# Values estimated by a neural network (not first-principles results)

ML-hybrid DFT (HSE06) run on C₂₀H₁₀Cl₂N₂O₂ in P1̄ finished: predicted band gap Eg = 2.46 eV
ML-hybrid DFT (HSE06) run on Sr2BiGaTe5 in P21 finished: predicted band gap Eg = 1.41 eV
ML-hybrid DFT (HSE06) run on AlTe in Fm3̄m finished: predicted band gap Eg = 0.00 eV
ML-HSEsol run on Cu₂SnTiTe₄ in P4̄2m finished: predicted band gap Eg = 0.68 eV
ML-hybrid DFT (HSE06) run on KCu₃Ge₄Te₅Se in R3̄ finished: predicted band gap Eg = 1.17 eV
ML-hybrid DFT (HSE06) run on KAg3Se2 in C2/m finished: predicted band gap Eg = 0.74 eV
ML-hybrid DFT (HSE06) run on CaLaBi₂Sb₃S₁₀ in P2₁/m finished: predicted band gap Eg = 1.56 eV
ML-hybrid DFT (HSE06) run on Cu₂ZnCl₆ in P2₁/c finished: predicted band gap Eg = 2.82 eV